## Y14Zr7Mn3Pd6 (R-3m)
ML-DFT (r2SCAN) results
enthalpy of formation: -0.29 eV/atom

## trigonal ZnSiN$_{2}$ (P3m1)
ML-DFT (r2SCAN) results
electronic part of the relative permittivity at the r²SCAN level: 5.55

## orthorhombic FeAl$_{3}$Si$_{2}$(110) on W(111) (Im$\bar{3}$m), fit 4
ML-r2SCAN+rVV10 results
remark: this method failed a lab check
work of separation (WoS): 4.57 J/m2

## monoclinic Na$_{2}$Sr$_{4}$(O$_{2}$)$_{5}$ (C2/m)
ML-hybrid DFT (HSE06) results
estimated band-gap energy: 4.51 eV